Within ML-r²SCAN, LaMg₅Ti₃Ni₂Sn₂ [P2] is found to have a plasma frequency of 1.67 eV.
Pt₃Sn (111) on β-YF3-type YF₃ (001) was studied in ML-r²SCAN+rVV10 with HSE06 band edges, where its Schottky barrier Φn equals 4.96 eV.
SrNb₆Ag₂O₄ [Pnnm] was studied in ML-r²SCAN, where its B0 equals 156 GPa.
Bi4GeSe6S [P-3m1] was studied in ML-r²SCAN+rVV10 (remark: without LO-TO splitting), where its ω_max(Γ) equals 221 cm⁻¹.
Within ML-r²SCAN+U, Ba₆Mn₅O₁₃ [C2] is found to have a modulus of rigidity of 52 GPa.
Within ML-r²SCAN, LaY₃Si₁₅Ge₅ [P2/c] is found to have an enthalpy of formation of -0.30 eV/atom.
amorphous Sc67Y33 oxynitride with 41% N was studied in ML-r²SCAN+rVV10 (remark: a learned potential made the glass), where its Young's modulus equals 129 GPa.
Zr₂Rh₂Zn(001) [Immm] was studied in ML-RPBE, where its RPBE ΔE_ads(*N) equals -1.25 eV.